About these data: all values are estimated by a machine-learned model of the named method and are neither calculated nor measured. Some random noise has been added.

Going by surrogate r2SCAN, the segregation energy (minimum dopant energy over interface sites minus its energy within the semiconductor) for the Mo3P/Si(111) heterointerface hosting Sb at a site normally held by Si (remark: an idealized interface) should be -0.6 eV.
For the Ba_W substitutional defect in the first coordination shell of C substituting for S in monolayer WS2, the binding energy (separated minus paired, all defects neutral) at the surrogate HSE06 level of theory is 3.2 eV.
Within surrogate r2SCAN, the segregation energy per atom (most stable interface position minus a position inside the semiconductor) for O at an interstitial site at the junction of ScCu2Ga and Ge(001) (remark: an idealized interface) comes to about -2.5 eV.
Turning to Bi(0001) on β-gallia-type Ga2O3(100) with 11.4 atoms of Al per square nanometre where the two meet (remark: not checked against measurements), the surrogate r2SCAN work of adhesion (energy per area to part the interface into relaxed surfaces, leaving the impurity where the energy is lower) amounts to 0.5 J/m².
The surrogate HSE06 number for the interstitial trapping energy (energy before capture minus energy after, neutral charge states throughout) of Ru at an interstitial site added to a vacant site bordered by three Al in substitutional positions in germanium is 3.20 eV.
For a system consisting of an interface holding 9.3 atoms of O per square nanometre between CoAl(110) and rhombohedral MoB2-type MoB2(01-12) (remark: not checked against measurements), the surrogate r2SCAN impurity-modified work of separation is 1.3 J/m².
For a system consisting of a film of NiAl(110) on baddeleyite-type HfO2(111) with 1.3e15 B atoms per square centimetre at the interface (remark: this method failed a lab check: a work of adhesion's change between two substrates), the surrogate r2SCAN+rVV10 work of separation is 1.6 J/m2.
For a film of Cu(001) on CaF2(111) (fluorite structure) with Mn at a dose of 3.9e14 cm^-2 at the interface (remark: this method failed a lab check: a work of adhesion's change between two substrates), the relaxed separation work (lower of the values for leaving the impurity on the film or on the substrate) expected from surrogate r2SCAN+rVV10 is 1.0 J/m2.
In the surrogate HSE06 description of the Ni_i defect in the first coordination shell of B at an interstitial site in SiGe, the pair binding energy (energy of the isolated neutral defects minus that of the neutral pair) is 1.3 eV.
Surrogate r2SCAN segregation energy (minimum dopant energy over interface sites minus its energy within the semiconductor) for the Ni3B/Si(110) interface with the Al-on-Si substitution (remark: an idealized interface): -1.4 eV.
Density functional theory with surrogate r2SCAN+rVV10 puts the work of separation (relaxed separated slabs minus the joined interface, per unit area, with the impurity on its preferred side) for a film of Sn(100) on ZnWO4(010) (wolframite structure) with 9.9 atoms/nm² of Si at the interface (remark: this method failed a lab check: a work of adhesion's change between two substrates) at 0.7 J/m².
For the nearest-neighbour configuration of the Zn-on-Sr substitution and Pt at a site normally held by Ti in SrTiO3 (I4/mcm), we find the surrogate HSE06 neutral-state binding energy to be 0.5 eV.
The surrogate HSE06 functional places the trap binding energy (last interstitial only, all species neutral, positive if trapped) for Hf at an interstitial site held at a vacancy decorated with two Zn on adjacent substitutional sites in silicon at 2.9 eV.
Surrogate HSE06 predicts the interstitial trapping energy for an extra Mn atom between lattice sites bound to a complex of one vacancy and two S on adjoining lattice sites in Ge (Fd-3m) (remark: all defects neutral) to be 3.3 eV.
The table lists the surrogate r2SCAN interfacial dopant segregation energy for a substitutional Be atom where NbPt2 (relaxed from COD 1523673) meets Si(111) (remark: an idealized interface) as -2.1 eV.
For the relaxed work of separation of a film of W(110) on rock salt-type MgO(001) with O impurities at 4.5e14 cm⁻² at the interface (remark: this method failed a lab check: a work of adhesion's change between two substrates), surrogate r2SCAN+rVV10 yields 0.78 J/m².
